film of crystalline MoNb on a-HfSiO₄, interfacial oxygen 7 nm⁻² | ML-DFT (r2SCAN) (remark: a learned potential made the glass) | unrelaxed work of separation: 1.5 J/m²
non-crystalline Hf–Zr–La–Al–O (11 at.% Hf, 11 at.% Zr, 9.6 at.% La, 3.9 at.% Al and 64.4 at.% O) | ML-r²SCAN+rVV10 (remark: a learned potential made the glass) | formation energy: -3.7 eV/atom
Na7Y2Sc4Au7O23 [Imm2] | ML-DFT (r2SCAN) | mean lattice thermal conductivity with one isotope of each element at 300 K by the Boltzmann equation in r2SCAN: 4 W/(m K)
C₈H₆O₆Tc [No. 63] | ML-r²SCAN+rVV10 | energy of formation: -0.6 eV/atom
crystalline Os3Tc on amorphous ZrO2 with 4.5 O/nm² between them | ML-DFT (r2SCAN) (remark: a learned potential made the glass; this method failed a lab check) | effective work function: 4.9 eV
non-crystalline GeAsSe (atomic ratio Ge:As:Se = 53:18:29) | an ML model of a learned potential | density: 4.8 g/cm³
Fd-3m YIr₂ (110) with a Cmcm FeAl₆ (100) overlayer | ML-r²SCAN+rVV10 (remark: this method failed a lab check) | work of separation: 4.6 J/m²
V₆SiC₃ [No. 11] | ML-r²SCAN, quasi-harmonic to first order | mean linear thermal expansion at 300 K by r2SCAN: 6 10⁻⁶/K
Mn3ZnAl [P4/mmm] | ML-DFT (r2SCAN) | plasma frequency: 3.6 eV
MgGa₅N₆ (0001) surface [No. 187] | an ML model of the study of adsorption in HSE06 (starting from r²SCAN's structures) | adsorption energy of OH by HSE06: 0.1 eV
MgGeSbO₅ [No. 156] | ML-DFT (r2SCAN) | predicted band gap: 0.0 eV
NMoF₈ [No. 65] | ML-r²SCAN+U+rVV10 | shear modulus: 7 GPa